Machine-learning estimates, not calculations

We ran ML-estimated r2SCAN+rVV10 on Lu(101̄1) with a TaB₂(0001) overlayer and found that its work of separation is 4.91 J m⁻².